Predictions of a model fitted to DFT for materials that may not exist (not simulated directly):

formula & theory & remark & barrier height for electrons going from the first layer to the second layer [eV] \\
\hline
Al0.0625Ga0.9375As/In0.5Al0.5P on GaAs(001) & ML-HSE06 + SOC & this method failed a lab check & 0.1 \\
Ge$_{0.46875}$Si$_{0.53125}$/Ge$_{0.40625}$Si$_{0.59375}$ heterojunction, (001) orientation, at the in-plane lattice constant of AlAs$_{0.6875}$P$_{0.3125}$ & ML-HSE06 + SOC & this method failed a lab check & -0.1 \\